Learned estimates of DFT results for real and hypothetical materials (not calculations)

Crystal	Space group	Functional	Remark	Predicted band gap E_g [eV]
La6P3OS2	Pm	ML-DFT-HSE06	-	0.00
CoFe(AsO4)2	P21/m	ML-DFT-HSE06	-	3.16
PbCd9Zn3Sr2S15	Cm	ML-DFT-HSE06	-	2.07
NiMnO3	R-3c	ML-DFT-HSE06	-	2.39
monoclinic Bi2Te4O11	-	ML-DFT-HSE06	-	4.09
VZnHo2O6	Cm	ML-DFT-HSE06	4f levels left out	2.95
SnSc2ZnO6	R-3	ML-DFT-HSE06	-	4.96
VOF3	P42/mnm	ML-DFT-HSE06	-	4.79